Machine-learning estimates, not calculations

ML-HSE06 run on β-Si3N4 [P63/m], Sr occupying one Si site paired with the Ag_Si substitutional defect at nearest-neighbour distance finished: energy lowering upon pairing, Ag_Si(0) + Sr_Si(0) → Ag_Si–Sr_Si(0) = 1.57 eV
ML-predicted r2SCAN run on LaAlO3 [R-3c], Co migration by the interstitial mechanism, rhombohedral, charge 0 finished: migration barrier = 0.84 eV
ML-estimated HSE06 run on 4H-SiC [P63mc], Al_Si-F_C complex finished: binding energy in the neutral charge state = 4.09 eV
surrogate HSE06 run on alpha-BeO, missing Be atom beside P substituting for Be (remark: shallow levels aren't counted) finished: transition level above valence band (-1/-3) = 7.68 eV
surrogate HSE06 run on w-AlN, Hf on Al's site next to Mn on Al's site finished: Fermi-level-dependent binding energy at the conduction band's bottom = 0.4 eV
surrogate HSE06 run on alpha-Al2O3 [R-3c], interstitial Cu atom with Ge substituting for Al as its nearest neighbour (remark: shallow levels aren't counted) finished: transition level for 0/-2 relative to the VBM = 7.07 eV
ML-estimated HSE06 run on In0.5Ga0.5As, with In and Ga in alternate (001) planes (the real alloy is mostly random), N in place of one As atom paired with Si substituting for In (remark: shallow levels aren't counted) finished: ε(+1/-1) measured down from the conduction band edge = 0.04 eV
ML-HSE06 run on wurtzite GaN, Cd_Ga-Lu_Ga complex finished: binding energy in the neutral charge state = 0.05 eV
ML-estimated HSE06 run on zinc-blende GaSb [F-43m], Ba on the Ga sublattice immediately neighbouring Hf occupying one Ga site finished: binding energy evaluated at mid-gap = 0.23 eV
surrogate HSE06 run on monoclinic HfO2, first-neighbour pair formed by Nb occupying one Hf site and the Cr interstitial (remark: shallow levels aren't counted) finished: energy of the +2/+1 transition above the valence band top = 3.21 eV
surrogate r2SCAN run on β-Ga2O3, Hf(i), q = +2 finished: rate-limiting migration barrier = 1.8 eV
estimated HSE06 run on diamond, complex of substitutional Bi on the C site and a single Be atom replacing C at nearest-neighbour separation finished: binding energy (positive if they attract) (Be_C(0) + Bi_C(+1) → Be_C–Bi_C(+1)) = 5.45 eV
estimated HSE06 run on low quartz (SiO2), complex of P substituting for O and As occupying one O site at nearest-neighbour separation finished: binding energy (positive if they attract) (As_O(-1) + P_O(-1) → As_O–P_O(-2)) = 0.03 eV
ML-estimated HSE06 run on CdTe [F-43m], interstitial P diffusion, zinc-blende, charge +5 finished: energy barrier for diffusion (excluding formation) = 1.84 eV
ML-estimated HSE06 run on bixbyite Y2O3, interstitial H atom in the first coordination shell of the Ag_Y substitutional defect finished: binding energy when E_F lies at the conduction band's bottom = -0.4 eV
estimated HSE06 run on Hf0.5Zr0.5O2 in hafnia's polar orthorhombic form, with Hf and Zr in alternate (001) planes, substitutional Be on the Zr sublattice next to Mg in place of one Zr atom finished: binding energy when E_F lies at the conduction band's bottom = -0.34 eV
estimated HSE06 run on Si [Fd-3m], 0 state of Re_Si with a neighbouring V_Si, diamond-cubic finished: migration barrier = 1.95 eV
ML-estimated HSE06 run on monoclinic ZrO2, Te_O substitution beside niobium on the zirconium site finished: binding energy (positive if they attract) (Nb_Zr(-1) + Te_O(0) → Nb_Zr–Te_O(-1)) = 0.68 eV
surrogate HSE06 run on orthorhombic Si2N2O, Nb on Si's site next to S on O's site (remark: shallow levels aren't counted) finished: ε(+1/0) − E_V = 3.21 eV
ML-predicted HSE06 run on SiGe, ordered as zinc blende (the real alloy is random), Se replacing a Si atom next to an extra, interstitial H atom (remark: shallow levels aren't counted) finished: E_C − ε(+1/0) = 0.19 eV
ML-HSE06 run on HfSiO4 [I41/amd], nearest-neighbour configuration of one Be atom in an interstitial position and a vacancy left by a missing Hf atom finished: energy released by the reaction v_Hf(-4) + Be_i(+2) → v_Hf–Be_i(-2) = 4.95 eV
ML-predicted HSE06 run on InGaZnO4 [P2/m], one Sc atom in place of a host Zn atom as a nearest neighbour of La at a site normally held by Ga, an ordered alloy finished: binding energy when E_F lies at the conduction band's bottom = 0.14 eV
ML-estimated HSE06 run on zinc-blende AlAs, complex of Be at an Al site and an extra, interstitial Cu atom finished: binding energy (positive if they attract) (between neutral defects) = 2.76 eV
ML-HSE06 run on 2H-MoS2, nearest-neighbor pair of Li substituting for Mo and C on the S site finished: binding energy of the complex formed via C_S(0) + Li_Mo(-1) → C_S–Li_Mo(-1) = 1.4 eV
ML-estimated HSE06 run on Sc2O3, substitutional Se on the O sublattice diffusing with a O vacancy in the +2 charge state, bixbyite finished: migration energy = 2.16 eV
ML-r2SCAN run on zinc-blende ZnS, interstitial F atom [+1] finished: migration barrier = 1.26 eV
ML-predicted r2SCAN run on TiN, substitutional Be on the N sublattice diffusing with a N vacancy, rock-salt finished: migration barrier = 3.29 eV
estimated HSE06 run on zinc-blende GaP, In on the Ga site next to a missing Ga atom (remark: shallow levels aren't counted) finished: 0/-1 ionization level above the VBM = 0.52 eV
estimated HSE06 run on YF3, Cu atom at an interstitial site with charge +2, orthorhombic finished: migration energy = 1.65 eV
ML-predicted HSE06 run on h-BN [P63/mmc], Al substituting for B directly beside one Ba atom in place of a host B atom finished: binding energy of the complex formed via Al_B(0) + Ba_B(+1) + h⁺ → Al_B–Ba_B(+2) = 1.15 eV